Please note that all values here are machine-learned estimates of the indicated method's results, not actual calculations or measurements. Some random noise has been added.

As for a defect pair of a vanadium atom occupying a Si lattice site and a Li atom occupying a Ge lattice site in zinc blende Si₀.₅Ge₀.₅ (compositionally ordered alloy), the pairing energy (neutral defects, positive if bound) with ML-hybrid DFT (HSE06) comes out at 2.59 eV.
The table lists the ML-hybrid DFT (HSE06) binding energy (positive if they attract) (between neutral defects) for the Ag-La pair (Ag_Ge–La_Si) in zinc blende SiGe (alloy with ordered site occupancy) as about 2.15 eV.
The ML-hybrid DFT (HSE06) E_bind (positive means attraction) for neutral defects for Cu_i-Zr_Ge in zinc-blende Si0.5Ge0.5 (F-43m, cubic, compositionally ordered alloy) is 1.3 eV.
For one Sc atom in an interstitial position held at the dopant-decorated vacancy Se3V in Si (remark: all defects neutral), the interstitial trapping energy at the ML-hybrid DFT (HSE06) level of theory is about 1.9 eV.
